Properties predicted by machine learning (not first-principles results).

| Compound | Space group | Functional | Remark | Result |
|---|---|---|---|---|
| Ba2TiReN5 | Pbcn | ML-r2SCAN meta-GGA | - | volume 16.9 Å³ per atom |
| In3MnFeSe7 | P63 | ML-r2SCAN meta-GGA | - | ferromagnetic stabilization energy relative to the lowest competing magnetic order -200 meV per magnetic atom |
| Y3Ru4 | R-3 | ML-r2SCAN meta-GGA | - | formation enthalpy with spin-orbit coupling -0.24 eV per atom |
| Ba3CaS4 | Cmmm | ML-r²SCAN+rVV10 and r²SCAN | - | integrated IR intensity (strongest peak) 724 km/mol |
| AlBiO3 | Pnma | ML-HSE06 hybrid DFT | - | refractive index n 2.36 |
| Ca3F16Mg4Sr | P-1 | ML-r2SCAN meta-GGA | - | largest frequency gap in the phonon band structure 3 cm⁻¹ |
| Ba7Na2S12Sb4Se4 | Cmcm | ML-HSE06 hybrid DFT | - | predicted smallest valence-to-conduction band separation at the same k-point 2.25 eV |
| In(101)/HfGeO4(001) stack | - | ML-r²SCAN+rVV10 | - | equilibrium interface separation deq 2.65 Å |
| RaNi2SnO | P4/mmm | ML-r2SCAN meta-GGA | - | second-order elastic constant C12 53 GPa |
| Ca2MnO6V | P-1 | ML-r²SCAN+U | - | second-order elastic constant C66 88.7 GPa |
| BaMgPd | Pnma | ML-r2SCAN meta-GGA | - | ρ0λ product 26.2 ×10⁻¹⁶ Ω m² |
| CsO4VZn | Pnma | ML-r2SCAN meta-GGA | - | m*_DOS (electrons) 9.4 m_0 |
| Ca4Cs3I16Na4Rb | P-1 | ML-r²SCAN+rVV10 | - | energy spacing of the two uppermost valence bands 0.005 eV |
| Au3Ti | Pmmn | ML-r2SCAN meta-GGA | - | tensile modulus 138 GPa |
| Sr(001) on Na2O(111) (antifluorite structure) | - | ML-r²SCAN+rVV10 | this method failed a lab check | min(W_sep, 2γ_metal) 0.354 J/m^2 |
| CdBi2O4 | Fd-3m | ML-r2SCAN meta-GGA | - | bulk modulus (K) 103 GPa |